ML estimates (not first-principles results).

Compound; Space group; Theory; κL (avg., isotopically pure, 300 K, r2SCAN-BTE) [W/(m·K)]
C17H10N4O5; C2/m; ML-r2SCAN; 1.83